These calculated values have been blurred a little, so none is exact

Crystal  Symmetry  System  Theory  Remark  Result
sapphire (Al2O3)  -  La occupying one Al site and the Al monovacancy on neighbouring sites  approximate HSE06  La_Al–v_Al can rearrange into a lower defect; v_Al can rearrange into a lower defect  energy gain upon La_Al(0) + v_Al(-1) → La_Al–v_Al(-1) 2 eV
hexagonal GaN  -  H at an interstitial site directly beside a vacant N site  approximate HSE06  -  binding energy associated with v_N(+1) + H_i(-1) → v_N–H_i(0) 1.9 eV
monoclinic HfO2  -  barium substituting for hafnium next to a copper atom at an interstitial site  approximate HSE06  -  complex binding energy, Ba_Hf(-1) + Cu_i(+2) → Ba_Hf–Cu_i(+1) 0.67 eV
4H-SiC  P63mc  Ti at a site normally held by Si with a vacancy on the Si sublattice as its nearest neighbour  approximate HSE06  Ti_Si–v_Si can rearrange into a lower defect; v_Si can rearrange into a lower defect  binding energy of the complex formed via Ti_Si(0) + v_Si(-2) → Ti_Si–v_Si(-2) 0.34 eV
HfZrO4  Pc  F_O-Y_Zr pair, an ordered alloy  approximate HSE06  -  binding energy (positive if they attract) (F_O(+1) + Y_Zr(0) → F_O–Y_Zr(+1)) -0.07 eV
anatase TiO2  -  one Nb atom in place of a host Ti atom paired with a single Y atom replacing Ti at nearest-neighbour distance  approximate HSE06  the host may rearrange around Nb_Ti–Y_Ti(+2); the host may rearrange around Y_Ti(+1)  binding energy (attraction positive) for Nb_Ti(+1) + Y_Ti(+1) → Nb_Ti–Y_Ti(+2) 0.47 eV
silicon  -  Al in place of one Si atom paired with interstitial Co  approximate HSE06  -  defect-pair binding energy for Al_Si(-1) + Co_i(+1) → Al_Si–Co_i(0) 0.91 eV
monoclinic ZrO2  P21/c  Al_Zr substitutional defect paired with Sr substituting for Zr at nearest-neighbour distance  approximate HSE06  the host may rearrange around Al_Zr–Sr_Zr(0); the host may rearrange around Sr_Zr(0)  neutral-state association energy 1.23 eV
sinoite (Si2N2O)  -  nearest-neighbour configuration of the O vacancy and C occupying one N site  approximate HSE06  -  binding energy (positive if they attract) (C_N(-1) + v_O(-1) → C_N–v_O(-2)) -0.47 eV
alpha-Ge  -  1NN complex of In on the Ge sublattice with C occupying one Ge site  approximate HSE06  -  pair binding energy (C_Ge(0) + In_Ge(-1) → C_Ge–In_Ge(-1)) 0.64 eV
zinc-blende GaAs  F-43m  Mg on Ga's site next to Te on As's site  approximate HSE06  -  binding energy (Fermi level at the conduction band's bottom) 0.58 eV
bixbyite Y2O3  -  N_O-N_O complex  approximate HSE06  N_O–N_O(+4) may not be converged; the host may rearrange around N_O–N_O(+4)  energy released by the reaction N_O(+2) + N_O(+2) → N_O–N_O(+4) 2.54 eV
hexagonal BN  -  complex of a Mg atom occupying a B site and a N atom occupying a B site  approximate HSE06  -  complex binding energy for total charge +2 1.24 eV